# Learned estimates of DFT results for real and hypothetical materials (not calculations)

intermetallic LaNiPd2Os (P4/mmm, no. 123)
functional: ML-r2SCAN
unscreened plasma frequency: 3.8 eV

lanthanum nickel carbide (La4Ni2C5) (Pmm2, no. 25)
functional: ML-r2SCAN
unscreened plasma frequency: 2.4 eV

intermetallic BaIn2Sn2 (P4/nmm, no. 129)
functional: ML-r2SCAN
unscreened plasma frequency: 5.0 eV

intermetallic ThAl2 (Fd-3m, no. 227)
functional: ML-r2SCAN
unscreened plasma frequency: 3.5 eV

Sc21Ti3Zn7CdO8 (Amm2)
functional: ML-r2SCAN
unscreened plasma frequency: 1.4 eV

vanadium ruthenium antimonide (VRuSb4) (P2/m, no. 10)
functional: ML-r2SCAN
unscreened plasma frequency: 1.5 eV

Ag11GeSb4Ru6 (P4/mmm, no. 123)
functional: ML-r2SCAN
unscreened plasma frequency: 3.7 eV

ScCoSi6PtW12 (P3m1, no. 156)
functional: ML-r2SCAN
unscreened plasma frequency: 2.7 eV

Cr3Fe7Pt2Rh4 (P4/mmm)
functional: ML-r2SCAN
unscreened plasma frequency: 3.8 eV

intermetallic Mg2IrAg (F-43m, no. 216)
functional: ML-r2SCAN
unscreened plasma frequency: 6.4 eV

yttrium magnesium antimonide (Y6Mg5Sb) (Cmmm, no. 65)
functional: ML-r2SCAN
unscreened plasma frequency: 2.3 eV

TiRu2Be (Fm-3m)
functional: ML-r2SCAN
unscreened plasma frequency: 6.3 eV

Sr3Li12TiV7Bi3O3 (P3m1)
functional: ML-r2SCAN
unscreened plasma frequency: 1.7 eV

MgMoN (P4/nmm)
functional: ML-r2SCAN, from the Fermi surface
average plasma frequency ωp: 4.5 eV

LaPaZn3Co2Ag3 (P3m1, no. 156)
functional: ML-r2SCAN
unscreened plasma frequency: 2.9 eV

gold actinium manganese oxide (AuAc3Mn2O9) (P6/mmm, no. 191)
functional: ML-r2SCAN+U
unscreened plasma frequency: 1.9 eV

barium indium titanium oxide (Ba2InTiO6) (P-43m, no. 215)
functional: ML-r2SCAN, from the Fermi surface
average plasma frequency ωp: 1.9 eV

intermetallic GdCu9Ag2 (R-3m, no. 166)
functional: ML-r2SCAN
unscreened plasma frequency: 4.4 eV

intermetallic ZrSn (P-1, no. 2)
functional: ML-r2SCAN
unscreened plasma frequency: 2.3 eV

Sr3Zn9In10Pt2C6 (Immm)
functional: ML-r2SCAN
unscreened plasma frequency: 3.4 eV

HgNb2Se4 (C2/m)
functional: ML-r2SCAN
unscreened plasma frequency: 2.5 eV

europium germanide (Eu3Ge5) (P-62m, no. 189)
functional: ML-r2SCAN
unscreened plasma frequency: 1.9 eV

intermetallic BaCaCuAl (R3m, no. 160)
functional: ML-r2SCAN
unscreened plasma frequency: 3.0 eV

strontium yttrium aluminum germanide (Sr3YAlGe2) (P-1, no. 2)
functional: ML-r2SCAN
unscreened plasma frequency: 1.4 eV